Formula & Symmetry & Method & Optical absorption edge at 10 μm⁻¹ (direct transitions only) [eV] \\
\hline
Th6H9S3N2Cl3O6 & P-1, no. 2 & ML-r2SCAN+rVV10 shifted to the HSE06 gap & 4.64 \\